Machine-learning estimates, not calculations

Within ML-HSE06, the 1NN complex of Ti at a site normally held by Mg with Ti on the Mg sublattice in rock-salt MgO is found to have a pair binding energy for a Fermi level at mid-gap of -0.23 eV.
The +1 state of the interstitial Y atom in θ-Al2O3 was studied in estimated HSE06, where its migration barrier equals 1.19 eV.